Estimates for ideal, clean interfaces

compound, theory, remark, work of separation per unit area [J m⁻²]
I4/mcm Ta2Si(101) on Pnma Fe3C(110), estimated r2SCAN+rVV10, -, 3.95
P63/mmc Nb2AlC(0001) on P6/mmm CoSn(10-10), estimated r2SCAN+rVV10, -, 4.45
trigonal Ti₃O(101̄0)/zircon-type NbBO₄(110), estimated r2SCAN+rVV10, this method failed a lab check: work of separation, 2.76
P63/mmc WSe2(0001) on Fm-3m KBr(100), estimated r2SCAN+rVV10, -, 0.24
tetragonal TiAlN₂(001) [rock salt (100)]/α-GaGeTe(0001), estimated r2SCAN+rVV10, this method failed a lab check: work of separation, 0.77
tetragonal Ni₃P(110)/cubic TmAu(111), estimated r2SCAN+rVV10, -, 2.77
hexagonal YGa₂(112̄0)/hexagonal NbN(101̄1), estimated r2SCAN+rVV10, -, 2.77
eulytine-type Bi₄Ge₃O₁₂(100)/orthorhombic SrCO₃(101), estimated r2SCAN+rVV10, -, 0.55